Rough figures, taken from calculations and perturbed at random

## La2O3 in P-3m1, interstitial Br diffusion, hexagonal, charge +1
approximate r2SCAN results
migration barrier (within the (0 0 1) plane): 2.48 eV

## 4H-SiC in P63mc, Ti replacing a Si atom next to the C vacancy
approximate HSE06 results
energy released by the reaction Ti_Si(0) + v_C(0) → Ti_Si–v_C(0): 2.17 eV